crystal & symmetry & theory & maximum polar LO phonon wavenumber [cm^-1] \\
\hline
CoNiP2O7 & C2, no. 5 & ML-r²SCAN+U and HSE06 & 1252 \\